Estimated by a model fitted to DFT

Crystal; Symmetry; Case; Method; Remark; Result
monoclinic hafnium dioxide; -; Zr–Te complex (Zr_Hf–Te_O); surrogate HSE06; shallow levels aren't counted; (0/2+) defect level below the bottom of the conduction band 3.68 eV
HfZrO4; Pc; B on Zr's site next to Sc on Zr's site, an ordered alloy; ML-predicted HSE06; shallow levels aren't counted; (4−/3−) defect level below the bottom of the conduction band 0.15 eV